Estimates, from a fitted model

# ML-estimated Young modulus [GPa]; ML-estimated heat conductivity [W/(m K)]; ML-estimated rigidity modulus [GPa]
Al$_{0.58}$Fe$_{0.42}$ = 210 7.4 82
BaCa$_4$Cu$_2$B$_4$ = 72 3.0 29.5
Fe$_3$(PS$_4$)$_2$ = 56 2.8 22.2
Si0.952S0.048 = 130 22 52
cubic HfNbMnTiZrC5 (Fm-3m, #225) = 400 12 169
Ca$_3$SbP = 73 2.0 30.8
Ti0.9Nb0.1C = 470 35 196
Mg$_3$Rh(CaN)$_3$ = 120 12 46.9
Ce$_{2.75}$Al$_{0.25}$InO$_{0.87}$ = 90 2.1 35.7
V8Lu = 110 12 44.3
Cs$_3$OsC$_4$O$_{16}$ = 22 1.5 8.7
Ta$_{0.4}$V$_{0.6}$C = 490 26 214
TiZnCu$_2$Sb$_2$ = 110 6.3 43.6
Ti0.77W0.23C = 505 29 214
Ag$_2$S$_{0.92}$Se$_{0.08}$ (P2$_1$/c) = 27 0.30 10.3
InNbS4 = 57 1.7 22.7
Na$_2$Ru$_2$O$_5$ = 140 4.8 55
ScC$_{0.126}$O$_{0.014}$F$_{0.77}$ = 140 6.3 55
Yb$_{0.1}$Er$_{0.9}$GeClO$_3$ = 110 3.4 42.5
V$_4$GaH$_{13}$N$_2$ = 90 3.7 37.1
Ag$_2$Se$_{0.94}$S$_{0.06}$ = 33 0.27 12.5
Ta$_{0.06}$V$_{0.94}$C = 460 31 205
HfNbMoTiVGa5 = 210 5.6 84